Estimates, from a fitted model

Table. ML-estimated c lattice parameter [Å].
Na4AlZn3O8 [R-3m] = 13.13
CsBa2Ni2Cl9 [R-3m] = 15.75
Er2SnGe2 [P4/mbm] = 5.39
Cs2Ru(IBr2)2 [I4/mmm] = 13.98
SmCo9C2 [I41/amd] = 7.51
Te4HoTm2 [I4/mmm] = 13.53
Cr2GaGe [P63/mmc] = 7.02
Rh2.04Mn0.34P1.66 [I4/mmm] = 5.95
Rb2KCoCl6 [R-3m] = 14.32
GdV2SiGe [I4/mmm] = 11.05
Mn3PbN [I4/mcm] = 8.60
Cs1.86Fe4O7Ag0.14 [P-31m] = 8.94
GdSe2Os2 [I4/mmm] = 10.36
Mg2O9P2V [I4cm] = 7.01
BaSnN2 [I4/mcm] = 8.88
Ba3Y2WO9 [P-3m1] = 8.14
MgMnSe3 [R-3] = 12.46
KBa1.9Zn0.1Ni2F9 [R-3m] = 18.09
LiW0.6Sb0.4Cl6 [R3] = 15.45
Hg7ClTe6 [P-6] = 6.75
BaEu6Ge3B6H2O26 [P6mm] = 5.69
LiSiPt3 [P-62m] = 4.013
GeSeO [P4/nmm] = 6.21
Er5Bi4 [I4/m] = 6.53
Ba1.97Ca0.03CuWO6 [I4/m] = 8.13
Ca2MgSi1.9C0.1O7 [P-421m] = 4.916
Ho2NiSb2 [P63/mmc] = 10.72
Hg3PSe4Br [P63mc] = 10.11
TaMnNi [P4/nmm] = 6.72
Eu2S2Se [P-3m1] = 9.18
NaBi(MoO4)2 [I41/a] = 13.10
CrAgPdSe4 [P-3m1] = 8.90